ML estimates for real and hypothetical materials (not calculations):

- amorphous 67.5GeO<sub>2</sub>–32.5Bi<sub>2</sub>O<sub>3</sub> (mol%): ML-r2SCAN+rVV10 (remark: a learned potential made the glass) E<sub>form</sub> -1.55 eV per atom
- CoAl(110) on Ni<sub>5</sub>Ge<sub>3</sub>(100): ML-r2SCAN+rVV10 (remark: this method failed a lab check) work of separation per unit area 3.54 J m-2
- CaHfO<sub>3</sub>–K<sub>0.5</sub>Ag<sub>0.5</sub>Nb<sub>0.75</sub>Sb<sub>0.25</sub>O<sub>3</sub> heterointerface, pseudomorphic on SrTiO<sub>3</sub>(001): an ML model of a dielectric-dependent hybrid + SOC (remark: this method failed a lab check) conduction band offset of K<sub>0.5</sub>Ag<sub>0.5</sub>Nb<sub>0.75</sub>Sb<sub>0.25</sub>O<sub>3</sub> with respect to CaHfO<sub>3</sub> -3.36 eV
- amorphous Ti47Si41Sc8W4 oxide: ML-r2SCAN+rVV10 (remark: a learned potential made the glass) E<sub>form</sub> -3.12 eV per atom
- YFeGe<sub>2</sub> in P2<sub>1</sub>/m, Y–Fe antisite pair, charge: 0: ML-DFT (r2SCAN) formation energy of a close antisite pair 3.03 eV
- In dissolved in Au at 650 K: ML-DFT (r2SCAN) GB segregation free energy -0.25 eV
- LiCaFeN<sub>2</sub>(20-1) in C2/m: ML-DFT (r2SCAN) ionization energy 2.61 eV
- PdIn6Au2 in Amm2: ML-DFT (r2SCAN) E<sub>f</sub> -0.29 eV per atom
- Te dissolved in Pt at 850 K: ML-DFT (r2SCAN) GB segregation free energy -0.71 eV
- CaV<sub>2</sub>O<sub>6</sub> in C2/m, nickel dopant on a vanadium site: ML-hybrid DFT (HSE06) (remark: further charges may be stable) charge-state transition level (0/+) referenced to the VBM 1.35 eV
- Mg<sub>4</sub>BiSbN in Cmcm: ML-DFT (r2SCAN) Drude plasma energy ħΩ_p 3.18 eV
- Fm-3m BaO(100) on Cmc21 Zn2PN3(100): ML-r2SCAN+rVV10 (remark: this method failed a lab check) work of separation per unit area 1.44 J m-2
- hexagonal MoS<sub>2</sub>(0001) covered by Tl(10-10): ML-r2SCAN+rVV10 with HSE06 band edges (remark: this method failed a lab check) electron injection barrier 0.33 eV
- LiDySc<sub>4</sub>S<sub>8</sub> in Cm: ML-DFT (r2SCAN) (remark: 4f levels left out) estimated E<sub>gap</sub> 1.60 eV
- SnAsS in P2/m: ML-HSE06+D3 estimated E<sub>gap</sub> 0.09 eV
- wurtzite-stannite Ag<sub>2</sub>ZnSiS<sub>4</sub>, phosphorus dopant on a sulfur site: ML-DD-RSH-CAM (remark: further charges may be stable) charge-state transition level (-/0) referenced to the VBM 1.38 eV